- triclinic AuP<sub>10</sub> in P-1, gold interstitial (Au<sub>i</sub>), at the chemical potential limit most favorable to the defect: ML-r²SCAN+rVV10 with HSE06 band edges (remark: further charges may be stable) formation energy ΔE<sub>f</sub> with the Fermi level at the center of the bandgap 1.0 eV
- tetragonal Ge<sub>3</sub>Si in P-4m2, carbon interstitial (C<sub>i</sub>): an ML model of the study of a defect (r²SCAN, against HSE06's band edges) (remark: further charges may be stable) formation energy of the defect with the Fermi level at mid-gap, under growth conditions that favour it 4.4 eV
- SrCaSi12Ge5 in Pnma, Se on Si's site, in the growth that favours it most: ML-r²SCAN with HSE06 band edges (remark: further charges may be stable) formation energy ΔE<sub>f</sub> with the Fermi level at the center of the bandgap 2.1 eV
- tetragonal Ge<sub>2</sub>TeS<sub>3</sub> in I-4, substitutional carbon impurity at the sulfur site (C<sub>S</sub>), at the chemical potential limit most favorable to the defect: ML-r²SCAN with HSE06 band edges (remark: further charges may be stable) formation energy ΔE<sub>f</sub> with the Fermi level at the center of the bandgap 3.4 eV
- MgSe in F-43m, Al on Mg's site: an ML model of the study of a defect (r²SCAN+rVV10, against HSE06's band edges, with one trapped carrier's self-interaction removed) (remark: further charges may be stable) formation energy of the defect with the Fermi level at mid-gap, under growth conditions that favour it -0.5 eV
- monoclinic tritin tetraoxide in P2<sub>1</sub>/c, substitutional titanium impurity at the tin site (Ti<sub>Sn</sub>): an ML model of the study of a defect (r²SCAN+rVV10, against HSE06's band edges) (remark: further charges may be stable) formation energy of the defect with the Fermi level at mid-gap, under growth conditions that favour it 0.5 eV
- BaY2Ge4S6 in Pbca, Y vacancy, in the growth that favours it most: ML-r²SCAN with HSE06 band edges (remark: further charges may be stable) formation energy ΔE<sub>f</sub> with the Fermi level at the center of the bandgap 1.5 eV
- monoclinic PdSiSe<sub>3</sub> in C2/m, iridium interstitial (Ir<sub>i</sub>): an ML model of the study of a defect (r²SCAN+rVV10, against HSE06's band edges) (remark: further charges may be stable) formation energy of the defect with the Fermi level at mid-gap, under growth conditions that favour it 2.9 eV
- tetragonal SrZnPF in P4/nmm, substitutional iron impurity at the zinc site (Fe<sub>Zn</sub>), at the chemical potential limit most favorable to the defect: ML-r²SCAN with HSE06 band edges (remark: further charges may be stable) formation energy ΔE<sub>f</sub> with the Fermi level at the center of the bandgap 0.4 eV
- Y4Te3S3 in Pmc21, S vacancy, in the growth that favours it most: ML-r²SCAN+rVV10 with HSE06 band edges (remark: further charges may be stable) formation energy ΔE<sub>f</sub> with the Fermi level at the center of the bandgap 0.4 eV
- tetragonal LiTiLaO<sub>4</sub> in I-4, oxygen-site vacancy (V<sub>O</sub>), at the chemical potential limit most favorable to the defect: ML-r²SCAN with HSE06 band edges (remark: further charges may be stable) formation energy ΔE<sub>f</sub> with the Fermi level at the center of the bandgap -0.4 eV
- orthorhombic lead(II) zirconate, substitutional aluminum impurity at the zirconium site (Al<sub>Zr</sub>), at the chemical potential limit most favorable to the defect: ML-r²SCAN with HSE06 band edges (remark: further charges may be stable) formation energy ΔE<sub>f</sub> with the Fermi level at the center of the bandgap 0.2 eV
- BP in F-43m, Rh on B's site: an ML model of the study of a defect (r²SCAN, against HSE06's band edges) (remark: further charges may be stable) formation energy of the defect with the Fermi level at mid-gap, under growth conditions that favour it 3.4 eV
- trigonal PtHfTeSe<sub>6</sub> in P3m1, substitutional vanadium impurity at the platinum site, at the chemical potential limit most favorable to the defect: ML-r²SCAN with HSE06 band edges (remark: further charges may be stable) formation energy ΔE<sub>f</sub> with the Fermi level at the center of the bandgap 0.3 eV
- cubic Mg<sub>8</sub>Se<sub>7</sub>S in F-43m, substitutional lithium impurity at the magnesium site (Li<sub>Mg</sub>): an ML model of the study of a defect (r²SCAN, against HSE06's band edges) (remark: further charges may be stable) formation energy of the defect with the Fermi level at mid-gap, under growth conditions that favour it 0.3 eV
- orthorhombic SrCo(AsO<sub>4</sub>)(OH) in P2<sub>1</sub>2<sub>1</sub>2<sub>1</sub>, cobalt interstitial (Co<sub>i</sub>), at the chemical potential limit most favorable to the defect: ML-r²SCAN with HSE06 band edges (remark: further charges may be stable) formation energy ΔE<sub>f</sub> with the Fermi level at the center of the bandgap 2.4 eV